Estimates, from a fitted model

For each compound: ML-estimated fundamental gap [eV]; ML-estimated formation energy [eV/atom]; ML-estimated static dielectric constant; ML-estimated modulus of rigidity [GPa]; ML-estimated average volume per atom [Å³ per atom]
Cs2P2PdSe5.95Te0.05 is 1.6 -0.70 8 7.0 31.4
GaInCu0.97Te3.5Ag0.03 is 1.0 -0.37 12 19.8 29.7
Ca3Te0.02Se0.98S2 is 4.1 -2.42 10 40.1 24.0
Rb2AgBr2I is 3.3 -1.43 6.7 6.8 37.2
R-3m ZrNCl0.94I0.06 is 2.7 -2.07 15 30.7 17.78
NaBeP is 2.1 -0.57 11 36.5 17.20
KPrCdTe3 is 1.8 -1.20 13 12.6 35.4
TlYS2 is 2.1 -1.69 23 26.7 25.7
F-43m CdS0.36Se0.64 is 1.9 -0.75 9 16.9 26.9
Na2Zn0.1Cd0.9Ge2S6 is 2.8 -0.81 8 12.5 23.9
LaCa3As3 is 0.8 -1.42 22 33.1 26.3
Y0.4Lu1.6O3 is 5.6 -3.90 12 74 14.20
Sm2CCl2 is 0.40 -1.73 17 21.7 23.4
Cs4HgSe3.85Te0.15HO0.5 is 1.7 -0.98 9 6.9 35.3
K3TaO4 is 4.7 -2.51 8.0 16.7 18.56
KAg4.99Cu0.01S3 is 1.3 -0.37 13 13.2 21.8
Rb3Ga3Ge7O20 is 4.9 -2.07 7.8 39.3 14.37
BaDyZnO3 is 4.1 -2.98 18 54 15.38
GaNb4O8 is 0.40 -2.58 23 79 12.13
Ba5Sb4S15 is 2.2 -1.19 14 15.8 27.6
Sm(AgS)3 is 1.8 -0.93 16 20.5 21.3
Rb3Y3Sc2Se9 is 2.1 -1.96 13 22.7 28.7
Cu2C3H12Br2S3N6 is 3.0 -0.22 5.0 8.3 12.43
Sn0.3Ge0.71Te is 0.52 -0.25 78 16.4 28.7